ML-r2SCAN+rVV10 with HSE06 band edges predicts that cubic HfN(100) on hexagonal BaAl$_2$O$_4$(0001) (remark: this method failed a lab check) has an n-SBH of 0.54 eV.